Properties predicted by machine learning for possibly hypothetical materials (not first-principles results)

Sc₄Nb₂Al₃C₃ (No. 15) by ML-r2SCAN meta-GGA -> resistivity times mean free path along best axis 18.6 ×10⁻¹⁶ Ω m²
Ca3(PO4)2 (R-3m), interstitial H, in the growth that favours it most by ML-r²SCAN with HSE06 band edges (remark: further charges may be stable) -> formation energy with Fermi level at valence band top (charge -1) 7.45 eV